1. amorphous Sb–Te–S (55 at.% Sb, 15 at.% Te and 30 at.% S): ML-r2SCAN+rVV10 (remark: a learned potential made the glass) Young modulus 24 GPa
2. amorphous aluminum lanthanum indium oxide (La/(Al+La+In) = 0.26, In/(Al+La+In) = 0.02): ML-r2SCAN+rVV10 (remark: a learned potential made the glass) Young modulus 112 GPa
3. amorphous NbSiSnOx (Nb:Si:Sn = 57:34:9): ML-r2SCAN+rVV10 (remark: a learned potential made the glass) Young modulus 63 GPa
4. amorphous Si-Ca-O-N (cation ratio Si:Ca = 95:5, N/(N+O) = 0.28): ML-r2SCAN+rVV10 (remark: a learned potential made the glass) Young modulus 109 GPa
5. amorphous Li–Si–Te (6 at.% Li, 22 at.% Si and 72 at.% Te): ML-r2SCAN+rVV10 (remark: a learned potential made the glass) Young modulus 18 GPa
6. amorphous Sb–Te–Se (18 at.% Sb, 24 at.% Te and 58 at.% Se): ML-r2SCAN+rVV10 (remark: a learned potential made the glass) Young modulus 18 GPa
7. amorphous tin zirconium oxide (Zr/(Sn+Zr) = 0.43): ML-r2SCAN+rVV10 (remark: a learned potential made the glass) Young modulus 131 GPa
8. amorphous Ge–Si–P–S (22 at.% Ge, 5 at.% Si, 25 at.% P and 48 at.% S): ML-r2SCAN+rVV10 (remark: a learned potential made the glass) Young modulus 23 GPa
9. amorphous SnInAlGaOx (Sn:In:Al:Ga = 40:24:20:16): ML-r2SCAN+rVV10 (remark: a learned potential made the glass) Young modulus 127 GPa
10. amorphous LaAlZrOx (La:Al:Zr = 39:35:26): ML-r2SCAN+rVV10 (remark: a learned potential made the glass) Young modulus 104 GPa
11. amorphous Si:H (32 at.% H, mass density 2.113 g cm⁻³): ML-r2SCAN+rVV10 (remark: a learned potential made the glass) Young modulus 81 GPa
12. amorphous Bi–Ga–Sb–S (10 at.% Bi, 9 at.% Ga, 6 at.% Sb and 75 at.% S): ML-r2SCAN+rVV10 (remark: a learned potential made the glass) Young modulus 19 GPa